Surrogate-model predictions

m-HfO2, Re on Hf's site next to interstitial Co by ML-estimated HSE06 => binding energy for Re_Hf(+1) + Co_i(+1) → Re_Hf–Co_i(+2) 0.08 eV